Approximate values from a learned model for possibly hypothetical materials (not simulated directly)

[ML-DFT-r2SCAN] rhombohedral strontium zirconium oxide (Sr2Zr7O16) (space group #148): direction-averaged phonon thermal conductivity of the isotopically pure crystal at room temperature from the Boltzmann transport equation with r2SCAN = 6.0 W/mK
[ML-DFT-r2SCAN] monoclinic CeCuTeS (space group #14), 300 K: κ_lat without phonon-isotope scattering = 1.42 W/mK
[ML-DFT-r2SCAN] Sr7Ca3Mg3F26 (space group P21/m), at 300 K: κ_lat without phonon-isotope scattering = 1.64 W/mK
[ML-DFT-r2SCAN] monoclinic holmium nitride (HoN5) (space group #11), 300 K: κ_lat without phonon-isotope scattering = 3.6 W/mK